## monoclinic In2BiP9O18 [Cc, no. 9]
ML-r2SCAN meta-GGA results
predicted minimum direct band gap: 2.83 eV